Approximate values: calculated results with some random noise added.

Applied to In for Si in plane 4 (site 1, with 4 Si as neighbours) at a contact of amorphous Co0.50Si0.50 on Si, sample 1, approximate r2SCAN (Ansatz, on VASP's structure, spin orbit: False) gives the ΔΦBn as -0.18 eV.
Property: ΔΦBn; system: Se for Si in plane 5 (site 1, with 1 Ge and 3 Si as neighbours) at a contact of amorphous Ti0.33(Si,Ge)0.67 on Si0.5Ge0.5, sample 4; approximate HSE06+SOC value: -0.56 eV.
Method: approximate HSE06+SOC; property: ΔΦBn; structure: Ga for Si in the film (site 11, with 7 Ti and 2 Si as neighbours) at a contact of amorphous Ti0.50(Si,Ge)0.50 on Si0.5Ge0.5, sample 7; value: about 0.0 eV.
Method: approximate r2SCAN (VASP, unrelaxed, k points: 4, spin orbit: False); property: ΔΦBn; structure: substitutional In on Si site 2 (3 Co and 4 Si neighbors) in layer 1 of the a-Co0.50Si0.50/Si interface (sample 1); value: -0.08 eV.
Our approximate r2SCAN (VASP, relaxed, spin orbit: False) estimate of the ΔΦBn for In for Si in plane 3 (site 1, with 1 Ge and 3 Si as neighbours) at a contact of amorphous Ni0.50(Si,Ge)0.50 on Si0.5Ge0.5, sample 3 is 0.3 eV.
Based on approximate r2SCAN (VASP, relaxed, force limit: 0.01), the ΔΦBn for substitutional Ga on Si site 1 (3 Ge and 1 Si neighbors) in layer 3 of the a-Ti0.50(Si,Ge)0.50/Si0.5Ge0.5 interface (sample 17) is estimated at 0.5 eV.
Note on substitutional P on Si site 1 (3 Ge and 1 Si neighbors) in layer 2 of the a-Ni0.50(Si,Ge)0.50/Si0.5Ge0.5 interface (sample 4): ΔΦBn with approximate r2SCAN (VASP, relaxed, k points: 4) is about -0.24 eV.
Result for substitutional Ga on Si site 1 of plane 2, with 4 Si nearest neighbors, in sample 2 of an amorphous Ti0.33Si0.67 contact to Si, approximate r2SCAN (VASP, relaxed) level, ΔΦBn: -0.06 eV.
Modelling Al_Ge at the a-Ti0.50(Si,Ge)0.50/Si0.5Ge0.5 interface (layer 1, site 2, neighbors: 3 Ti + 2 Ge + 1 Si, sample 10) with approximate r2SCAN (Ansatz, unrelaxed, cells: 4, k points: 2), one finds that the ΔΦBn is about 0.20 eV.
For reference, the approximate r2SCAN (Ansatz, on VASP's structure) ΔΦBn for an atom of phosphorus inserted among 4 Ti and 4 Si neighbours in a void of the amorphous Ti0.50Si0.50 contact film on Si (sample no. 17, site no. 3) is 0.0 eV.
The predicted ΔΦBn for the Al_Si defect at film site 7 of Si/a-Ti0.50Si0.50 interface sample 6 (coordination environment: 7 Ti, 3 Si), using approximate r2SCAN (VASP, unrelaxed, k points: 4), is 0.09 eV.
If approximate r2SCAN (Ansatz, on VASP's structure, spin orbit: False) is used for substitutional As on Si site 1 (2 Pt and 2 Si neighbors) in layer 1 of the a-Pt0.50Si0.50/Si interface (sample 2), the resulting ΔΦBn is about -0.1 eV.
For the ΔΦBn of the Sb-doped a-Ti0.50(Si,Ge)0.50/Si0.5Ge0.5 contact (wide-cell sample 6, dopant on Ge site 5 in plane 4, with 3 Ge and 1 Si neighbors), approximate HSE06+SOC yields -0.43 eV.
Using approximate r2SCAN (Ansatz, on VASP's structure, spin orbit: False), we find that the ΔΦBn for substitutional As on Si site 4 of plane 2, with 4 Si nearest neighbors, in sample 2 of an amorphous Pt0.50Si0.50 contact to Si is -0.38 eV.
